Estimates, from a fitted model

Update: SrSi2SnO6 ML-estimated band gap energy is 4.02 eV.
Update: Ho₂S₂Te ML-estimated band gap energy is 1.37 eV.
Update: Li₀.₁₉Zn₀.₉Ge₁.₁Ga₀.₈₁N₃ ML-estimated band gap energy is 3.20 eV.
Update: HgGeV₂O₈ ML-estimated band gap energy is 2.71 eV.
Update: PrTeS₄Br ML-estimated band gap energy is 1.83 eV.
Update: Sr₂GeO₃F₂ ML-estimated band gap energy is 5.56 eV.
Update: CuSbSO ML-estimated band gap energy is 0.78 eV.
Update: MgAg₂GeSe₄ ML-estimated band gap energy is 2.01 eV.
Update: CdIn₂Sn₃Pt₃S₁₆ ML-estimated band gap energy is 1.52 eV.
Update: the strontium osmium iron oxide Sr₂OsFeO₆ ML-estimated band gap energy is 2.02 eV.
Update: the strontium titanium zirconium oxide SrTi₀.₆Zr₀.₄O₃ ML-estimated band gap energy is 3.28 eV.
Update: the cadmium zinc oxide Cd₀.₁₂Zn₀.₈₈O [Fm3̄m] ML-estimated band gap energy is 3.12 eV.
Update: the sodium calcium fluoride NaCaF₃ ML-estimated band gap energy is 10.65 eV.
Update: KCu2PSe4 [I-42m] ML-estimated band gap energy is 2.06 eV.
Update: the lithium sodium indium selenide Li₀.₇Na₀.₃InSe₂ [I4̄2d] ML-estimated band gap energy is 2.89 eV.
Update: the magnesium titanium nitride Mg₁.₉Ti₀.₁N₂ ML-estimated band gap energy is 2.87 eV.